A fitted model's guesses for materials that may not exist.

ML-HSE06 + spin-orbit coupling predicts that the Si₁₋ₓGeₓ (x = 0.6875)/In₀.₁₂₅Al₀.₆₈₇₅Ga₀.₁₈₇₅As₀.₆₈₇₅Sb₀.₃₁₂₅ heterojunction, pseudomorphic on InP(001) (remark: this method failed a lab check) has a hole barrier from Si₀.₃₁₂₅Ge₀.₆₈₇₅ into In₀.₁₂₅Al₀.₆₈₇₅Ga₀.₁₈₇₅As₀.₆₈₇₅Sb₀.₃₁₂₅ of 0.52 eV.

ML-HSE06 hybrid DFT gives MnC₅(PO₄)₆ (P1) a predicted band gap Eg of 3.15 eV.